# Estimates from a network trained on simulations for real and hypothetical materials (not first-principles results)

With ML-r²SCAN, we obtain for Al7Mg in Fm-3m, no. 225 an imaginary dielectric function ε2 (interband only) at 1 eV of 45.
With ML-r²SCAN, we obtain for Mg8Si2Ge in Cm an imaginary dielectric function ε2 (interband only) at 1 eV of 25.
With ML-r²SCAN, we obtain for Ag3Mg4Au4 in I-43m, no. 217 an imaginary dielectric function ε2 (interband only) at 1 eV of 45.
With ML-r²SCAN, we obtain for IrGa2Ag in P4/mmm, no. 123 an imaginary dielectric function ε2 (interband only) at 1 eV of 27.